| compound | space group | case | theory | ionization energy [eV] |
|---|---|---|---|---|
| La4FeOS6 | P63mc | (11-28) surface, from the bulk band edges | ML-HSE06 hybrid DFT | 5.5 |
| Na3GeS3 | P21/c | (001) surface, from the bulk band edges | ML-HSE06 hybrid DFT | 4.9 |